Within ML-DFT-r2SCAN, glassy Zr74Sc16Ti10 (remark: a learned potential made the glass) is found to have a density ρ of 5.83 g cm⁻³.
Within ML-r²SCAN+rVV10 with HSE06 band edges, the hexagonal copper aluminum oxide (10-10)/tetragonal La2Pd2O5(110) heterointerface is found to have an Ev(film) - Ev(substrate) of -0.35 eV.